Estimated by a model fitted to DFT

{"compound": "GeO2", "space_group": "P42/mnm", "system": "migration of interstitial Br, rutile, charge -1", "method": "surrogate HSE06", "migration barrier [eV]": 0.36}
{"compound": "zinc-blende ZnSe", "system": "vacancy-mediated Si_Zn (V_Zn partner) in charge state 0", "method": "estimated r2SCAN", "hopping barrier for long-range diffusion [eV]": 1.9}
{"compound": "CdTe", "space_group": "F-43m", "system": "+1 state of S_Te + V_Te complex, zinc-blende", "method": "ML-predicted r2SCAN", "migration barrier [eV]": 1.41}
{"compound": "GaAs", "space_group": "F-43m", "system": "Bi migration by the interstitial mechanism, zinc-blende, charge +1", "method": "ML-HSE06", "energy barrier for diffusion (excluding formation) [eV]": 1.05}